Machine-learning estimates for real and hypothetical materials (not first-principles results)

ML-RPBE gives a (113) slab of orthorhombic Li2Cu3GeB2 (space group Fmm2, orthorhombic) an adsorption energy of H by RPBE of -0.51 eV.
ML-BEEF-vdW, on RPBE's structures predicts that the (0001) surface of PdSe (space group R-3m) has an adsorption energy of OOH by BEEF-vdW of 4.30 eV.
ML-r²SCAN gives the (021) surface of WPt3 (space group Cm) an adsorption energy of OH by r2SCAN of -1.08 eV.
ML-RPBE predicts that the (100) surface of La3CBi (space group Cmmm) has an adsorption energy of CO by RPBE of -1.90 eV.
ML-r²SCAN gives the (01-11) surface of LuHfInRu3 (space group P3m1) an adsorption energy of NH3 by r2SCAN of -1.11 eV.
ML-r²SCAN gives a (331) slab of cubic VW2Mo (space group F-43m, cubic) an adsorption energy of H2O by r2SCAN of -0.76 eV.
ML-r²SCAN predicts that a (101) slab of orthorhombic SrGaAs (space group Pnma, orthorhombic) has an adsorption energy of H by r2SCAN of -0.27 eV.
an ML model of the study of adsorption in HSE06+D4 (starting from r2SCAN's structures) predicts that the (210) surface of Ba9Ga2Sn5Bi4 (space group F-43m) has an adsorption energy of OH by HSE06+D4 of -1.50 eV.
ML-RPBE predicts that a (111) slab of cubic ZrSc3Ti4Si8 (space group Fd-3m, cubic) has an adsorption energy of CO by RPBE of -1.68 eV.
an ML model of the study of adsorption in HSE06+D4 (starting from r2SCAN's structures) predicts that a (110) slab of cubic Y2Ti2Ga (space group I-43m, cubic) has an adsorption energy of H by HSE06+D4 of -1.31 eV.
ML-RPBE predicts that a (10-12) slab of trigonal BaMnO2 (space group P3_121, trigonal) has an adsorption energy of H by RPBE of -0.48 eV.
ML-RPBE gives a (111) slab of monoclinic MgBe3ZnO5 (space group P2/m, monoclinic) an adsorption energy of C by RPBE of 4.68 eV.
ML-RPBE gives a (100) slab of monoclinic ScHf7Ti4C12 (space group Pm, monoclinic) an adsorption energy of H by RPBE of -1.00 eV.
ML-RPBE predicts that a (001) slab of triclinic Li5Ti4Nb5SiO25 (space group P1, triclinic) has an adsorption energy of OH by RPBE of 1.76 eV.
an ML model of the study of adsorption in HSE06+D4 (starting from r2SCAN's structures) predicts that a (0001) slab of hexagonal MnCo6Ge6 (space group P6/mmm, hexagonal) has an adsorption energy of H by HSE06+D4 of -0.79 eV.
ML-r²SCAN gives a (2-10) slab of triclinic Li2Cu13 (space group P-1, triclinic) an adsorption energy of H by r2SCAN of -0.44 eV.